Surrogate-model predictions

formula & method & remark & work of separation [J m-2] \\
\hline
orthorhombic TiSi(210)/orthorhombic InI(010) interface & ML-estimated r2SCAN+rVV10 & this method failed a lab check: work of separation & 0.8 \\
trigonal CaMg2As2(0001)/rhombohedral RbLaS2(0001) interface & ML-estimated r2SCAN+rVV10 & - & 0.3 \\
Pm-3m VTc(100) on Fm-3m CrN(100) & ML-estimated r2SCAN+rVV10 & this method failed a lab check: work of separation & 4.5 \\
rhombohedral MgCO3(10-14)/tetragonal Na2HgO2(001) interface & ML-estimated r2SCAN+rVV10 & - & 0.3 \\
orthorhombic GeSe(001)/orthorhombic YF3(010) interface & ML-estimated r2SCAN+rVV10 & - & 0.2 \\
trigonal ZrTe2(0001)/trigonal SrMg2As2(10-11) interface & ML-estimated r2SCAN+rVV10 & this method failed a lab check: work of separation & 0.4 \\
hexagonal Ru7B3(10-10)/tetragonal Gd2BiO2(101) interface & ML-estimated r2SCAN+rVV10 & - & 2.4 \\
Pnma ZrPtGe(100) on Pa-3 PdAs2(110) & ML-estimated r2SCAN+rVV10 & - & 3.1 \\